Learned estimates of DFT results for known or invented materials (not calculations)

ML-r²SCAN predicts that Nb2Cr4C3 [Amm2] has a predicted bandgap energy of 0.00 eV.
ML-r²SCAN gives Sr3Mg6Zr2Tl4Pd6 [No. 160] a predicted bandgap energy of 0.00 eV.
ML-r2SCANh gives Y8C3NSe3 [No. 166] a predicted bandgap energy of 0.00 eV.
ML-r²SCAN predicts that TaN6Pt2 [P21/m] has a predicted bandgap energy of 0.00 eV.
ML-r²SCAN predicts that Au2CuSb [P4/mmm] has a predicted bandgap energy of 0.00 eV.
ML-r2SCAN+rVV10 predicts that ZnRh2SiS6 [No. 4] has a predicted bandgap energy of 1.11 eV.
ML-r2SCAN+rVV10 gives Rb2MgSe2 [No. 72] a predicted bandgap energy of 2.80 eV.
ML-r2SCAN+rVV10 predicts that MnGa2UCl8 [No. 10] has a predicted bandgap energy of 0.59 eV.
ML-r2SCAN+rVV10 gives Ge2Bi6SO12 [No. 149] a predicted bandgap energy of 2.24 eV.
ML-r²SCAN gives Ba4MgAu [P4/mmm] a predicted bandgap energy of 0.00 eV.
ML-r2SCAN+rVV10 predicts that C6H8KN5O2 [C2/c] has a predicted bandgap energy of 4.48 eV.
ML-r²SCAN predicts that BaPt3Ag2 [No. 191] has a predicted bandgap energy of 0.00 eV.
ML-r2SCAN+rVV10 gives Mn2GeTaSe6 [No. 12] a predicted bandgap energy of 0.00 eV.
ML-r²SCAN predicts that Ca2Ag3Ge [No. 69] has a predicted bandgap energy of 0.00 eV.
ML-r2SCANh predicts that Mg3Zn7H20 [No. 4] has a predicted bandgap energy of 4.37 eV.
ML-r²SCAN gives RaRhTeO6 [No. 143] a predicted bandgap energy of 0.48 eV.
ML-r2SCAN+rVV10 gives Cu3Sc5In2S10 [No. 10] a predicted bandgap energy of 0.78 eV.
ML-r²SCAN predicts that Cs3ZnBr5 [I4/mcm] has a predicted bandgap energy of 4.33 eV.
ML-r²SCAN gives Sc6Ta10Al3B8N15 [No. 186] a predicted bandgap energy of 0.00 eV.
ML-r2SCANh gives CaZn7In8Al8O32 [Fmm2] a predicted bandgap energy of 3.22 eV.
ML-r2SCANh gives Sr2InPaO6 [I4/m] a predicted bandgap energy of 4.81 eV.
ML-r2SCAN+rVV10 predicts that C14H15NO7 [No. 4] has a predicted bandgap energy of 3.07 eV.
ML-r2SCAN+U gives FeRhO2(SO4) [No. 1] a predicted bandgap energy of 0.89 eV.
ML-r2SCAN+U predicts that TlCr2W2O3F9 [No. 155] has a predicted bandgap energy of 2.59 eV.
ML-r²SCAN gives EuUS2 [No. 166] a predicted bandgap energy of 0.00 eV.
ML-r2SCANh gives Cs2Ca2O3 [No. 12] a predicted bandgap energy of 3.54 eV.
ML-r²SCAN predicts that Na3LiSn2O6 [Immm] has a predicted bandgap energy of 3.40 eV.
ML-r2SCAN+rVV10 gives CdZnSeS [No. 31] a predicted bandgap energy of 1.61 eV.
ML-r²SCAN predicts that Sc2Co2B2C [No. 12] has a predicted bandgap energy of 0.00 eV.
ML-r²SCAN gives Y6Zn4Cu5Si2Pd8 [P-4m2] a predicted bandgap energy of 0.00 eV.
ML-r²SCAN gives AgRh2Ni5 [No. 71] a predicted bandgap energy of 0.00 eV.
ML-r²SCAN gives FeAg2H [Immm] a predicted bandgap energy of 0.00 eV.